Estimated by a model fitted to DFT

formula  theory  remark  separation work [J/m^2]
P21/c MoO2(10-1) on P42/mnm SnO2(101)  estimated r2SCAN+rVV10  this method failed a lab check: work of separation  3.49